# Estimates from a network trained on simulations for materials that may not exist (not calculations)

Compound	Symmetry	Method	CIELAB lightness L*
Ir₈P	No. 2	ML-DFT-r2SCAN	86.5
Y₄Pd₂N	No. 139	ML-DFT-r2SCAN	70.5
YPt3Al2	Cmcm	ML-DFT-r2SCAN	78.1
Y₂Pd₃CaAl₄	No. 123	ML-DFT-r2SCAN	82.8
Ba₂AuMn₆Si₄	No. 166	ML-DFT-r2SCAN	71.5
VWNiPt₃	No. 59	ML-DFT-r2SCAN	82.6
La₂Pd₃Zn	No. 69	ML-DFT-r2SCAN	73.4
SrPt₂Ti₅	No. 71	ML-DFT-r2SCAN	78.1
BaLaNi2As2	P-3m1	ML-DFT-r2SCAN	67.5
Ni₃Tl₂Se₂	No. 166	ML-DFT-r2SCAN	71.5
MgCu4Ge	F-43m	ML-DFT-r2SCAN	87.2
Rh5Ga2Al	Pbam	ML-DFT-r2SCAN	82.6
TiHf2Ir	Ama2	ML-DFT-r2SCAN	80.6
GaZr₂	No. 58	ML-DFT-r2SCAN	76.6
PdHf₄	No. 123	ML-DFT-r2SCAN	80.1
Sr₂La₃Sc₃Ga₁₁	No. 63	ML-DFT-r2SCAN	76.5
YNi₃C	No. 221	ML-DFT-r2SCAN	72.1
ZrLaNi4Ge2	P-6m2	ML-DFT-r2SCAN	74.3
Zr₂RuPt₅	No. 55	ML-DFT-r2SCAN	79.1
La₂CuSn₄	No. 38	ML-DFT-r2SCAN	77.8
ThCr₂Si₂	No. 2	ML-DFT-r2SCAN	77.1
Au₂HfCu	No. 74	ML-DFT-r2SCAN	76.0
TaZnPd₃Rh₈	No. 51	ML-DFT-r2SCAN	87.0
Hf2Sc6Ta12Nb4B3	P-42m	ML-DFT-r2SCAN	78.1
BaMoCuP	No. 129	ML-DFT-r2SCAN	71.0
La3Sc3CrPt8	P21/m	ML-DFT-r2SCAN	75.7
Mg9Ga9Ni2Au10	P1	ML-DFT-r2SCAN	85.1
Ti₄InO₄	No. 20	ML-DFT-r2SCAN	77.3
MnTiRhSb	No. 216	ML-DFT-r2SCAN	75.8
Y₄Hf₁₀Sc₆Al₅Sb₃P₂	No. 160	ML-DFT-r2SCAN	75.7
Rh₂CS	No. 194	ML-DFT-r2SCAN	75.9
MgPd₂Cu₂	No. 12	ML-DFT-r2SCAN	80.6